an ML model of a dielectric-dependent hybrid + SOC gives the interface of Pb$_{0.5}$Ca$_{0.5}$HfO$_{3}$ with SrGe$_{0.75}$Ti$_{0.25}$O$_{3}$, pseudomorphic on SrHfO$_{3}$(001) (remark: this method failed a lab check) a CBM of SrTi$_{0.25}$Ge$_{0.75}$O$_{3}$ relative to Ca$_{0.5}$Pb$_{0.5}$HfO$_{3}$ of -1.80 eV.

an ML model of a dielectric-dependent hybrid + SOC predicts that the interface of SrHfO$_{3}$ with KNbO$_{3}$, pseudomorphic on SrTiO$_{3}$(001) (remark: this method failed a lab check) has a CBM of KNbO$_{3}$ relative to SrHfO$_{3}$ of -3.12 eV.

an ML model of a dielectric-dependent hybrid + SOC gives the interface of KTaO$_{3}$ with K$_{0.5}$Na$_{0.5}$Ta$_{0.25}$Nb$_{0.75}$O$_{3}$, pseudomorphic on SrTi$_{0.25}$Ge$_{0.75}$O$_{3}$(001) (remark: this method failed a lab check) a CBM of K$_{0.5}$Na$_{0.5}$Ta$_{0.25}$Nb$_{0.75}$O$_{3}$ relative to KTaO$_{3}$ of -0.43 eV.

an ML model of a dielectric-dependent hybrid + SOC gives the interface of β-Ga$_{0.75}$Al$_{1.25}$O$_{3}$ with β-Ga$_{0.5}$Al$_{1.5}$O$_{3}$, pseudomorphic on β-Al$_{0.5}$Ga$_{1.5}$O$_{3}$(010) (remark: this method failed a lab check) a CBM of β-Al$_{1.5}$Ga$_{0.5}$O$_{3}$ relative to β-Al$_{1.25}$Ga$_{0.75}$O$_{3}$ of 0.18 eV.

an ML model of a dielectric-dependent hybrid + SOC gives the interface of β-Ga$_{0.75}$Al$_{1.25}$O$_{3}$ with β-Ga$_{1.75}$In$_{0.25}$O$_{3}$, pseudomorphic on β-Al$_{1.25}$In$_{0.25}$Ga$_{0.5}$O$_{3}$(001) (remark: this method failed a lab check) a CBM of β-In$_{0.25}$Ga$_{1.75}$O$_{3}$ relative to β-Al$_{1.25}$Ga$_{0.75}$O$_{3}$ of -1.35 eV.

an ML model of a dielectric-dependent hybrid + SOC predicts that PbTi0.25Ge0.75O3/SrSnO3 on BaGeO3(001) (remark: this method failed a lab check) has a CBM of SrSnO$_{3}$ relative to PbTi$_{0.25}$Ge$_{0.75}$O$_{3}$ of 0.41 eV.

an ML model of a dielectric-dependent hybrid + SOC predicts that the interface of LaScO$_{3}$ with PbTiO$_{3}$, pseudomorphic on NaSbO$_{3}$(001) (remark: this method failed a lab check) has a CBM of PbTiO$_{3}$ relative to LaScO$_{3}$ of -2.74 eV.

an ML model of a dielectric-dependent hybrid + SOC predicts that the interface of β-Ga$_{1.75}$In$_{0.25}$O$_{3}$ with β-AlGa$_{0.5}$In$_{0.5}$O$_{3}$, pseudomorphic on β-AlGaO$_{3}$(001) (remark: this method failed a lab check) has a CBM of β-AlIn$_{0.5}$Ga$_{0.5}$O$_{3}$ relative to β-In$_{0.25}$Ga$_{1.75}$O$_{3}$ of 0.25 eV.

an ML model of a dielectric-dependent hybrid + SOC gives K0.5Na0.5TaO3/AgNbO3 on KTaO3(001) (remark: this method failed a lab check) a CBM of AgNbO$_{3}$ relative to K$_{0.5}$Na$_{0.5}$TaO$_{3}$ of -0.73 eV.

an ML model of a dielectric-dependent hybrid + SOC predicts that the interface of LaLu$_{0.75}$Al$_{0.25}$O$_{3}$ with Ag$_{0.5}$K$_{0.5}$SbO$_{3}$, pseudomorphic on LaGa$_{0.5}$Sc$_{0.5}$O$_{3}$(001) (remark: this method failed a lab check) has a CBM of K$_{0.5}$Ag$_{0.5}$SbO$_{3}$ relative to LaAl$_{0.25}$Lu$_{0.75}$O$_{3}$ of -4.04 eV.

an ML model of a dielectric-dependent hybrid + SOC predicts that the interface of SrHfO$_{3}$ with LaScO$_{3}$, pseudomorphic on SrTiO$_{3}$(001) (remark: this method failed a lab check) has a CBM of LaScO$_{3}$ relative to SrHfO$_{3}$ of 0.39 eV.

an ML model of a dielectric-dependent hybrid + SOC gives β-Al0.5In0.5GaO3/β-Al0.5In0.25Ga1.25O3 on β-Ga2O3(−201) (remark: this method failed a lab check) a CBM of β-Al$_{0.5}$In$_{0.25}$Ga$_{1.25}$O$_{3}$ relative to β-Al$_{0.5}$In$_{0.5}$GaO$_{3}$ of 0.17 eV.